Estimated by a model fitted to DFT

At the ML-r²SCAN+rVV10 level, I4/mmm Hf3Te2(001) on Pm-3n Mo3Si(100) shows an ideal work of separation (W_sep) of 1.29 J/m2.
At the ML-r²SCAN+rVV10 level, NaCl-type InTe (111) on a C49 ZrSi2 (001) substrate shows an ideal work of separation (W_sep) of 1.13 J/m2.
At the ML-r²SCAN+rVV10 level, hexagonal Sr (0001) on a CrB-type TaB (001) substrate shows an ideal work of separation (W_sep) of 1.96 J/m2.
At the ML-r²SCAN+rVV10 level, Pnnm FeP2(101) on Fm-3m Na2Se(111) shows an ideal work of separation (W_sep) of 0.41 J/m2.
According to ML-r²SCAN+rVV10, cubic LaH2 (111) on a face-centered cubic Pd (100) substrate has an ideal work of separation (W_sep) of 3.47 J/m2.
According to ML-r²SCAN+rVV10, TiAl-terminated Ti3AlN (001) (antiperovskite structure) covered by V (110) (remark: this method has passed no lab check, and failed one on pairs that react) has a separation work of 3.72 J/m2.
According to ML-r²SCAN+rVV10, Ce(001) on PtSi(210) (MnP structure) (remark: this method has passed no lab check, and failed one on pairs that react) has a separation work of 3.33 J/m2.
According to ML-r²SCAN+rVV10, P4/mmm CuAu(101) on Pm-3n Nb3Sn(100) has an ideal work of separation (W_sep) of 3.17 J/m2.
According to ML-r²SCAN+rVV10, rhombohedral Ga2O3 (0001) on a tetragonal Pb2ZrTiO6 (110) [perovskite (100)] substrate has an ideal work of separation (W_sep) of 1.93 J/m2.
At the ML-r²SCAN+rVV10 level, Fm-3m Fe3Al(110) on C2/m Gd3BiO3(100) (remark: this method failed a lab check: work of separation) shows an ideal work of separation (W_sep) of 2.28 J/m2.
At the ML-r²SCAN+rVV10 level, Fe2P-type Pd2Si (11-21) on a monoclinic SrGa4O7 (100) substrate (remark: this method failed a lab check: work of separation) shows an ideal work of separation (W_sep) of 1.88 J/m2.
At the ML-r²SCAN+rVV10 level, L12 ScRh3 (111) on a tetragonal ZnF2 (101) substrate (remark: this method failed a lab check: work of separation) shows an ideal work of separation (W_sep) of 1.4 J/m2.
According to ML-r²SCAN+rVV10, rhombohedral Al2O3 (01-12) on a cubic ZrO2 (110) substrate has an ideal work of separation (W_sep) of 1.96 J/m2.
According to ML-r²SCAN+rVV10, B2 NdHg (110) on a tetragonal CuInS2 (110) substrate (remark: this method failed a lab check: work of separation) has an ideal work of separation (W_sep) of 1.97 J/m2.
According to ML-r²SCAN+rVV10, P63/m Nb3S4(10-10) on P63/mmc MnTe(10-10) (remark: this method failed a lab check: work of separation) has an ideal work of separation (W_sep) of 0.85 J/m2.
At the ML-r²SCAN+rVV10 level, P6222 NbSi2(10-11) on Pnma SnSe(100) (remark: this method failed a lab check: work of separation) shows an ideal work of separation (W_sep) of 1.2 J/m2.
According to ML-r²SCAN+rVV10, P21/c Ca3WO6(001) on Cmme Pb2OClF(010) has an ideal work of separation (W_sep) of 0.54 J/m2.
At the ML-r²SCAN+rVV10 level, cubic Co2MnSi (111) on a tetragonal Sn (101) substrate shows an ideal work of separation (W_sep) of 3.12 J/m2.
At the ML-r²SCAN+rVV10 level, antifluorite K2S (111) on a trigonal Mg3Sb2 (0001) substrate shows an ideal work of separation (W_sep) of 0.81 J/m2.
According to ML-r²SCAN+rVV10, wurtzite CuI (10-10) on a SiC (110) (F-43m) substrate has an ideal work of separation (W_sep) of 1.16 J/m2.
According to ML-r²SCAN+rVV10, Fe2P-type Pd2Si (0001) on a 4H SiC (11-20) substrate (remark: this method failed a lab check: work of separation) has an ideal work of separation (W_sep) of 2.71 J/m2.
At the ML-r²SCAN+rVV10 level, Pm-3n Mo3Si(111) on P4/mmm MnAl(001) shows an ideal work of separation (W_sep) of 4.37 J/m2.
At the ML-r²SCAN+rVV10 level, cubic BaZrO3 (100) on a cubic LuNiSb (110) substrate shows an ideal work of separation (W_sep) of 1.67 J/m2.
At the ML-r²SCAN+rVV10 level, cubic LaRh2 (100) on a tetragonal BaO2 (001) substrate (remark: this method failed a lab check: work of separation) shows an ideal work of separation (W_sep) of 2.92 J/m2.
According to ML-r²SCAN+rVV10, Ta2C (01−12) (anti-CdI2 structure) covered by RuAl (110) (remark: this method has passed no lab check, and failed one on pairs that react) has a separation work of 3.96 J/m2.
At the ML-r²SCAN+rVV10 level, trigonal MgO2H2 (0001) on a monoclinic InTaO4 (010) substrate shows an ideal work of separation (W_sep) of 0.61 J/m2.
At the ML-r²SCAN+rVV10 level, hexagonal WN (10-10) on a tetragonal Y2BiO2 (101) substrate shows an ideal work of separation (W_sep) of 1.31 J/m2.
At the ML-r²SCAN+rVV10 level, hexagonal NbB2 (0001) on a cubic HfW2 (111) substrate shows an ideal work of separation (W_sep) of 7.41 J/m2.
At the ML-r²SCAN+rVV10 level, R-3m HgIn(01-12) on R-3m NaHF2(11-20) (remark: this method failed a lab check: work of separation) shows an ideal work of separation (W_sep) of 0.32 J/m2.
At the ML-r²SCAN+rVV10 level, cubic CoGa (110) on a tetragonal PbTiO3 (100) substrate (remark: this method failed a lab check: work of separation) shows an ideal work of separation (W_sep) of 1.33 J/m2.
According to ML-r²SCAN+rVV10, cubic TbHg (111) on an α-W (110) substrate has an ideal work of separation (W_sep) of 3.35 J/m2.
According to ML-r²SCAN+rVV10, double perovskite Ca3WO6 (001) on a B1 LiF (100) substrate has an ideal work of separation (W_sep) of 0.73 J/m2.